{"compound": "monoclinic C8H9NO6", "space_group": "#7", "method": "ML-r2SCANh", "remark": "without LO-TO splitting", "highest zone-center phonon frequency [cm-1]": 3412}
{"compound": "monoclinic CsV2P5O16", "space_group": "#7", "method": "ML-r2SCAN+U", "remark": "without LO-TO splitting", "highest zone-center phonon frequency [cm-1]": 1310}
{"compound": "monoclinic Rb3AlO3", "space_group": "#14", "method": "ML-r²SCAN", "remark": "without LO-TO splitting", "highest zone-center phonon frequency [cm-1]": 780}
{"compound": "monoclinic MgZrBeP4O14", "space_group": "#15", "method": "ML-r2SCAN+U", "remark": "without LO-TO splitting", "highest zone-center phonon frequency [cm-1]": 1290}
{"compound": "monoclinic Sr6Mg2Si4Sn4O23", "space_group": "#3", "method": "ML-r²SCAN", "remark": "without LO-TO splitting", "highest zone-center phonon frequency [cm-1]": 1007}
{"compound": "monoclinic CaCeN2", "space_group": "#13", "method": "ML-r²SCAN", "remark": "without LO-TO splitting", "highest zone-center phonon frequency [cm-1]": 523}
{"compound": "orthorhombic Hg2NiCrF7", "space_group": "#74", "method": "ML-r2SCAN+U", "remark": "without LO-TO splitting", "highest zone-center phonon frequency [cm-1]": 563}
{"compound": "monoclinic Ba6Ta2PW3S12O6", "space_group": "#14", "method": "ML-r2SCAN+U", "remark": "without LO-TO splitting", "highest zone-center phonon frequency [cm-1]": 916}
{"compound": "CaNbVO6", "space_group": "P3", "method": "ML-r²SCAN", "remark": "without LO-TO splitting", "highest zone-center phonon frequency [cm-1]": 811}
{"compound": "tetragonal ScTiN2", "space_group": "#123", "method": "ML-r²SCAN", "remark": "without LO-TO splitting", "highest zone-center phonon frequency [cm-1]": 593}
{"compound": "monoclinic Ba2RaAs2O8", "space_group": "#15", "method": "ML-r²SCAN", "remark": "without LO-TO splitting", "highest zone-center phonon frequency [cm-1]": 846}
{"compound": "orthorhombic Ta6Cd2SO17F4", "space_group": "#60", "method": "ML-r²SCAN", "remark": "without LO-TO splitting", "highest zone-center phonon frequency [cm-1]": 1143}
{"compound": "orthorhombic ZnBeTe2", "space_group": "#31", "method": "ML-r²SCAN", "remark": "without LO-TO splitting", "highest zone-center phonon frequency [cm-1]": 472}
{"compound": "orthorhombic LiPdAsO4·H2O", "space_group": "#33", "method": "ML-r2SCANh", "remark": "without LO-TO splitting", "highest zone-center phonon frequency [cm-1]": 3650}
{"compound": "monoclinic arsenious sulfide (As2S3)", "space_group": "#4", "method": "ML-r2SCAN+rVV10", "remark": "without LO-TO splitting", "highest zone-center phonon frequency [cm-1]": 398}
{"compound": "Sn3Te4", "space_group": "P3m1", "method": "ML-r²SCAN", "remark": "without LO-TO splitting", "highest zone-center phonon frequency [cm-1]": 172}
{"compound": "rhombohedral BaZn(ZrO3)2", "space_group": "#148", "method": "ML-r2SCANh", "remark": "without LO-TO splitting", "highest zone-center phonon frequency [cm-1]": 685}
{"compound": "monoclinic Na4K5(BO3)3", "space_group": "#15", "method": "ML-r²SCAN", "remark": "without LO-TO splitting", "highest zone-center phonon frequency [cm-1]": 1279}
{"compound": "Ta3InB4S2", "space_group": "P-6m2", "method": "ML-r²SCAN", "remark": "without LO-TO splitting", "highest zone-center phonon frequency [cm-1]": 789}
{"compound": "Ca3Ni11Ge4B2", "space_group": "C2/m", "method": "ML-r²SCAN", "remark": "without LO-TO splitting", "highest zone-center phonon frequency [cm-1]": 581}
{"compound": "triclinic IrTa(PO4)3", "space_group": "#1", "method": "ML-r²SCAN", "remark": "without LO-TO splitting", "highest zone-center phonon frequency [cm-1]": 1234}
{"compound": "monoclinic Li3Fe(BO3)2", "space_group": "#14", "method": "ML-r2SCAN+U", "remark": "without LO-TO splitting", "highest zone-center phonon frequency [cm-1]": 1370}
{"compound": "Ca24Hf3IrO32", "space_group": "Pm-3m", "method": "ML-r²SCAN", "remark": "without LO-TO splitting", "highest zone-center phonon frequency [cm-1]": 619}
{"compound": "Mg3ZrP8Se6O18", "space_group": "Cm", "method": "ML-r2SCAN+rVV10", "remark": "without LO-TO splitting", "highest zone-center phonon frequency [cm-1]": 1262}
{"compound": "trigonal BiNi2TaRe2O14", "space_group": "#143", "method": "ML-r2SCAN+U", "remark": "without LO-TO splitting", "highest zone-center phonon frequency [cm-1]": 980}
{"compound": "monoclinic ZnZr4O9", "space_group": "#12", "method": "ML-r²SCAN", "remark": "without LO-TO splitting", "highest zone-center phonon frequency [cm-1]": 764}
{"compound": "monoclinic Zr(PO4)F", "space_group": "#15", "method": "ML-r²SCAN", "remark": "without LO-TO splitting", "highest zone-center phonon frequency [cm-1]": 1152}
{"compound": "triclinic BeCo2Al6O12", "space_group": "#2", "method": "ML-r2SCAN+U", "remark": "without LO-TO splitting", "highest zone-center phonon frequency [cm-1]": 856}
{"compound": "cubic yttrium aluminium garnet (Y3Al5O12)", "space_group": "#230", "method": "ML-PBE0", "remark": "without LO-TO splitting", "highest zone-center phonon frequency [cm-1]": 866}
{"compound": "HfNbO3N", "space_group": "P21/c", "method": "ML-HSE", "remark": "without LO-TO splitting", "highest zone-center phonon frequency [cm-1]": 838}
{"compound": "rhombohedral AlTa3N6", "space_group": "#148", "method": "ML-r²SCAN", "remark": "without LO-TO splitting", "highest zone-center phonon frequency [cm-1]": 843}
{"compound": "SrSi2", "space_group": "Fd-3m", "method": "ML-r²SCAN", "remark": "without LO-TO splitting", "highest zone-center phonon frequency [cm-1]": 379}